Surrogate-model predictions

- La(001) on Na2O(111) (antifluorite structure): estimated r²SCAN+rVV10 (remark: this method failed a lab check: a work of adhesion's change between two substrates) work of separation 0.95 J/m²
- cubic V3Sn(100) on tetragonal dinickel boride (110): estimated r²SCAN+rVV10 work of separation 4.37 J/m²
- cubic V3Sb(100) on orthorhombic strontium carbonate (101): estimated r²SCAN+rVV10 (remark: this method failed a lab check: work of separation) work of separation 1 J/m²
- I4/m Nb5Te4(100) on P-3m1 La2O2S(0001): estimated r²SCAN+rVV10 (remark: this method failed a lab check: work of separation) work of separation 0.24 J/m²
- Ag(001) on AlPO4(10−12) (berlinite structure): estimated r²SCAN+rVV10 (remark: this method failed a lab check: a work of adhesion's change between two substrates) work of separation 0.35 J/m²
- orthorhombic platinum silicide (011) on fcc aluminum(110): estimated r²SCAN+rVV10 work of separation 2.14 J/m²
- nickel(001)–Mo-terminated molybdenum diboride (0001) interface: estimated r²SCAN+rVV10 (remark: this method has passed no lab check, and failed one on pairs that react) work of separation 5.13 J/m²
- P-31c Ti6O(0001) on I4/mcm RbN3(001): estimated r²SCAN+rVV10 (remark: this method failed a lab check: work of separation) work of separation 2.54 J/m²
- I4/mmm ZrAl3(001) on Pm-3m BaNbO3(100): estimated r²SCAN+rVV10 work of separation 2.43 J/m²
- β-Mn-type Mo3Al2C(110) on rock-salt potassium iodide (110): estimated r²SCAN+rVV10 (remark: this method failed a lab check: work of separation) work of separation 0.73 J/m²
- Rh(111) on ThO2(110) (fluorite structure): estimated r²SCAN+rVV10 (remark: this method failed a lab check: a work of adhesion's change between two substrates) work of separation 1.38 J/m²
- tetragonal platinum(II) sulfide (101) on rhombohedral aluminum fluoride (01-12): estimated r²SCAN+rVV10 work of separation 0.39 J/m²
- tetragonal Mo3B2(201) on cubic TmAu(110): estimated r²SCAN+rVV10 work of separation 3.3 J/m²
- Pm-3n Nb3Te(111) on P-3m1 CaI2(0001): estimated r²SCAN+rVV10 (remark: this method failed a lab check: work of separation) work of separation 0.56 J/m²
- cubic ceria(111) on 4H-CdBr2(0001) [4H polytype]: estimated r²SCAN+rVV10 work of separation 0.33 J/m²
- hexagonal ruthenium(0001) on cubic calcium selenide (100): estimated r²SCAN+rVV10 (remark: this method failed a lab check: work of separation) work of separation 1.28 J/m²
- B20 PdGa(100) on PbFCl-type barium hydride chloride (001): estimated r²SCAN+rVV10 (remark: this method failed a lab check: work of separation) work of separation 0.43 J/m²
- hexagonal YGa2(11-20) on cubic titanium carbide (100): estimated r²SCAN+rVV10 work of separation 2.15 J/m²
- cubic FeNi3(111) on orthorhombic dicalcium germanide (100): estimated r²SCAN+rVV10 (remark: this method failed a lab check: work of separation) work of separation 1.63 J/m²
- fcc gold(110) on orthorhombic hafnium monosilicide (210): estimated r²SCAN+rVV10 work of separation 2.6 J/m²
- C2/m TiO(20-1) on Pmna PdP2O6(010): estimated r²SCAN+rVV10 (remark: this method failed a lab check: work of separation) work of separation 1.7 J/m²
- NaTl-type LiGa(111) on orthorhombic Ag3Sn(100): estimated r²SCAN+rVV10 work of separation 1.12 J/m²
- I-4 Zr3Te(100) on Fm-3m Ir(100): estimated r²SCAN+rVV10 work of separation 4.95 J/m²
- Pnma SrRuO3(010) on Ibam Na3AgO2(001): estimated r²SCAN+rVV10 (remark: this method failed a lab check: work of separation) work of separation 1.98 J/m²